- MgBeSe₂ (magnesium beryllium selenide) in #8, Se on the Mg site: ML-r2SCAN+rVV10 with HSE06 band edges (remark: further charges may be stable) transition level above valence band (0/-1) 2.07 eV
- La2Hf2O7 in Fd-3m, Mg on La's site: ML-DD-RSH-CAM (remark: further charges may be stable) transition level above valence band (0/-1) 1.70 eV
- InAsO4 in Cmcm, Mg on In's site: ML-r2SCAN with HSE06 band edges (remark: further charges may be stable) transition level above valence band (0/-1) 1.34 eV
- HgCd₂Te₃ (mercury cadmium telluride) in #36, Li replacing Hg: ML-DD-RSH-CAM (remark: further charges may be stable) transition level above valence band (0/-1) 0.01 eV
- Fr2VO2(AsO4) in P-1, B on O's site: ML-DD-RSH-CAM (remark: further charges may be stable) transition level above valence band (0/-1) 5.12 eV
- silver metaborate in #9, F replacing O: ML-r2SCAN with HSE06 band edges (remark: further charges may be stable) transition level above valence band (0/-1) 2.00 eV
- indium pyrosilicate in #14, N replacing O: ML-r2SCAN with HSE06 band edges (remark: further charges may be stable) transition level above valence band (0/-1) 2.74 eV
- BaZn2As2 in Pnma, K on Ba's site: ML-HSE (remark: further charges may be stable) transition level above valence band (0/-1) 0.02 eV